Neural-network predictions.

TlBi₂₃Al₈O₄₈ [#1] | ML-r2SCAN meta-GGA | formation energy -1.73 eV per atom
CuMg₃₀AlO₃₂ [#123] | ML-r2SCAN meta-GGA | me* 0.39 m₀
NaPrTe₂ [#227], neodymium atom occupying a sodium lattice site (Nd_Na) | ML-r2SCAN+rVV10 with HSE06 band edges (remark: further charges may be stable; 4f levels left out) | E(0/+1) - E_VBM 1.63 eV
Ca₄O₅(3-10) [#2] | ML-r2SCAN meta-GGA | specific surface energy 0.70 J m-2